Surrogate-model predictions

In2O3 (space group Ia-3), C migration by the interstitial mechanism, bixbyite, charge +4 by ML-predicted DFT-r2SCAN → migration barrier 1.69 eV
aluminum nitride, nearest-neighbor H_{i}–Cr_{i} pair by estimated DFT-HSE06 → E_b ((Cr_{i}–H_{i})^{0} formed from Cr_{i}^{+} + H_{i}^{-}, positive means attraction) 1.34 eV
IGZO (space group P2/m), nearest-neighbor Li_{Zn}–Be_{Zn} pair, atomically ordered alloy by ML-DFT-HSE06 → E_b (Fermi level in the middle of the gap, positive means attraction) 0.05 eV
diamond (carbon), nearest-neighbor P_{C}–F_{C} pair by ML-estimated DFT-HSE06 (remark: shallow levels aren't counted) → (3+/2+) CTL above the VBM 0.13 eV
silicon, diffusion of the I_{Si}-v_{Si} complex, q = -1 by estimated DFT-r2SCAN → migration barrier 1.78 eV
beta-silicon nitride (space group P63/m), nearest-neighbor H_{i}–Ga_{Si} pair by estimated DFT-HSE06 → E_b ((Ga_{Si}–H_{i})^{2-} formed from Ga_{Si}^{-} + H_{i}^{-}, positive means attraction) -0.46 eV
hafnium oxide (space group P21/c), Pd_{i} diffusion, monoclinic, q = +4 by ML-DFT-r2SCAN → migration barrier 3.54 eV
hafnium silicate (space group I41/amd), nearest-neighbor Nb_{Si}–N_{O} pair by ML-DFT-HSE06 → E_b ((N_{O}–Nb_{Si})^{2-} formed from N_{O}^{-} + Nb_{Si}^{-}, positive means attraction) -0.36 eV
zinc-blende SiGe (space group F-43m), Li on Ge's site next to interstitial Si, an ordered alloy by estimated DFT-HSE06 (remark: shallow levels aren't counted) → (0/-) CTL above the VBM 0.97 eV
gallium arsenide, nearest-neighbor F_{i}–C_{Ga} pair by surrogate DFT-HSE06 → E_b ((C_{Ga}–F_{i})^{2+} formed from C_{Ga}^{+} + F_{i}^{+}, positive means attraction) 0.37 eV
HZO (space group Pc), nearest-neighbor La_{Zr}–Ca_{Zr} pair, atomically ordered alloy by estimated DFT-HSE06 → E_b (Fermi level at the conduction band minimum, positive means attraction) -0.26 eV
zinc telluride, Ga_{i} diffusion, q = 0 by estimated DFT-r2SCAN → migration barrier 0.92 eV
m-zirconia, nearest-neighbor Mo_{Zr}–Hf_{Zr} pair by surrogate DFT-HSE06 (remark: shallow levels aren't counted) → (+/0) CTL above the VBM 3.25 eV
sinoite (disilicon dinitride oxide), nearest-neighbor v_{Si}–Hf_{Si} pair by ML-DFT-HSE06 → E_b (Fermi level at the conduction band minimum, positive means attraction) 0 eV
germanium dioxide (space group P42/mnm), S_{i} diffusion, rutile, q = -2 by estimated DFT-r2SCAN → migration barrier 0.62 eV
lanthanum aluminate (space group R-3c), Ge_{i} diffusion, rhombohedral, q = +4 by ML-predicted DFT-r2SCAN → migration barrier 1.86 eV
AlAs (space group F-43m), Br migration by the vacancy mechanism, zinc-blende, on As's site, paired with a vacancy of As, charge -1 by estimated DFT-HSE06 → migration barrier 2.77 eV
α-quartz silica, nearest-neighbor K_{i}–Cu_{i} pair by surrogate DFT-HSE06 → E_b ((Cu_{i}–K_{i})^{2-} formed from Cu_{i}^{-} + K_{i}^{-}, positive means attraction) 0.01 eV
zinc-blende ZnSe (space group F-43m), Lu on Zn's site next to W on Zn's site by estimated DFT-HSE06 → E_b ((Lu_{Zn}–W_{Zn})^{3+} formed from Lu_{Zn}^{+} + W_{Zn}^{2+}, positive means attraction) -0.56 eV
θ-alumina (space group C2/m), nearest-neighbor Fe_{i}–C_{i} pair by surrogate DFT-HSE06 → E_b ((C_{i}–Fe_{i})^{-} formed from C_{i}^{-} + Fe_{i}^{0}, positive means attraction) 1.42 eV
zircon (ZrSiO4), nearest-neighbor P_{Zr}–Nb_{Si} pair by surrogate DFT-HSE06 → E_b ((Nb_{Si}–P_{Zr})^{0} formed from Nb_{Si}^{+} + P_{Zr}^{-}, positive means attraction) 1.44 eV
zinc-blende silicon carbide, nearest-neighbor Pt_{Si}–O_{Si} pair by ML-DFT-HSE06 → E_b ((O_{Si}–Pt_{Si})^{+} formed from O_{Si}^{+} + Pt_{Si}^{0}, positive means attraction) 1.18 eV
titanium dioxide (space group P42/mnm), Cr_{i} diffusion, rutile, q = +6 by ML-estimated DFT-HSE06 → migration barrier 0.93 eV
gallium nitride, nearest-neighbor Cr_{i}–S_{N} pair by ML-estimated DFT-HSE06 (remark: shallow levels aren't counted) → (3+/2+) CTL above the VBM 1.09 eV